Output of a DFT surrogate for known or invented materials (not simulated directly):

Q: What does ML-r2SCAN+rVV10 give for FrCs5RbLi5F12 (C2/m, #12)?
A: The estimated direct band gap with SOC is 6.59 eV.

Task: estimate the ML-r2SCAN+rVV10 result for Cs5Se2I (I4/mcm, #140).
Answer: estimated direct band gap with SOC 2.09 eV

Task: estimate the ML-HSE06 result for NaSn3SbSe5 (R3m).
Answer: estimated direct band gap with SOC 0.45 eV

Task: estimate the ML-r2SCAN+rVV10 result for Mn2As7H16Au2C28N7 (P21).
Answer: estimated direct band gap with SOC 1.16 eV

Task: estimate the ML-HSE06 result for Ca2HfH8 (Imm2, #44).
Answer: estimated direct band gap with SOC 3.64 eV

Task: estimate the ML-HSE06 result for Li3BiSe3 (R-3, #148).
Answer: estimated direct band gap with SOC 1.95 eV

Q: What does ML-HSE06 give for Na2YbCl4 (I4/mmm, #139)?
A: The estimated direct band gap with SOC is 2.37 eV.

Q: What does ML-r2SCAN+rVV10 give for Rb3Tm11Te18 (C2/m) (remark: 4f levels left out)?
A: The estimated direct band gap with SOC is 1.01 eV.

Task: estimate the ML-r2SCAN+rVV10 result for C14H18CuIN4S2 (C2/c).
Answer: estimated direct band gap with SOC 2.27 eV

Q: What does ML-r2SCAN+rVV10 give for Al4Cu2Te3Se3Br2 (P4/nmm, #129)?
A: The estimated direct band gap with SOC is 1.41 eV.

Q: What does ML-r2SCAN+rVV10 give for C16H19ClO3S (P-1, #2)?
A: The estimated direct band gap with SOC is 3.78 eV.

Task: estimate the ML-r2SCAN result for La2GaAlO6 (C2/m).
Answer: estimated direct band gap with SOC 4.46 eV

Q: What does ML-HSE06 give for ZnPtGeO5 (C2/c, #15)?
A: The estimated direct band gap with SOC is 2.47 eV.

Task: estimate the ML-r2SCAN result for LiTlGeS2 (I-4m2, #119).
Answer: estimated direct band gap with SOC 0.92 eV

Task: estimate the ML-HSE06 result for ThZnPAs (R-3m, #166).
Answer: estimated direct band gap with SOC 1.26 eV

Task: estimate the ML-GW (G0W0 from r2SCAN) result for SrMg2As2 (P-3m1, #164).
Answer: estimated direct band gap with SOC 2.83 eV

Task: estimate the ML-GW (G0W0 from r2SCAN) result for La2Ag2O2TeSe (P4mm, #99).
Answer: estimated direct band gap with SOC 2.10 eV

Q: What does ML-r2SCAN+rVV10 give for yttrium fluoroselenide (Pmmn, #59)?
A: The estimated direct band gap with SOC is 2.70 eV.

Task: estimate the ML-GW (G0W0 from r2SCAN) result for TlTaO4 (C2/m, #12).
Answer: estimated direct band gap with SOC 4.00 eV

Task: estimate the ML-HSE06 result for SrYAgTeSe2 (Cmcm, #63).
Answer: estimated direct band gap with SOC 1.69 eV

Q: What does ML-r2SCAN+rVV10 give for Rb2KIrCl6 (P-1, #2)?
A: The estimated direct band gap with SOC is 2.19 eV.

Q: What does ML-r2SCAN give for ZnSbO2I (P2_1/m, #11)?
A: The estimated direct band gap with SOC is 2.70 eV.

Q: What does ML-HSE06 give for CsNbSBr4 (C2/m)?
A: The estimated direct band gap with SOC is 2.50 eV.

Q: What does ML-r2SCAN+rVV10 give for Si2Bi3H3Se10 (Pc, #7)?
A: The estimated direct band gap with SOC is 1.29 eV.

Q: What does ML-HSE06 give for Li2HgSnSe4 (I-42m, #121)?
A: The estimated direct band gap with SOC is 1.69 eV.

Task: estimate the ML-HSE06 result for Ba3Hf4Ta4O21 (Cmcm, #63).
Answer: estimated direct band gap with SOC 4.68 eV

Q: What does ML-HSE06 give for ruthenium diselenide (Pa-3, #205)?
A: The estimated direct band gap with SOC is 1.28 eV.

Task: estimate the ML-HSE06 result for CaAsSbO6 (P-31c, #163).
Answer: estimated direct band gap with SOC 5.27 eV

Task: estimate the ML-HSE06 result for Sr2H2Te (I4/mmm, #139).
Answer: estimated direct band gap with SOC 2.76 eV

Q: What does ML-HSE06 give for GaAl3N4 (P3m1, #156)?
A: The estimated direct band gap with SOC is 4.64 eV.

Q: What does ML-GW (G0W0 from HSE06) give for pyrite-type osmium diselenide?
A: The estimated direct band gap with SOC is 1.17 eV.

Task: estimate the ML-r2SCAN+rVV10 result for Si(NH3)2F4 (P2_1, #4).
Answer: estimated direct band gap with SOC 7.34 eV